Estimates for ideal, clean interfaces

Im-3m Na(111) on P63/mmc MoTe2(0001) was studied in ML-estimated r2SCAN+rVV10 (remark: this method failed a lab check: work of separation), where its work of interfacial separation equals 0.56 J/m^2.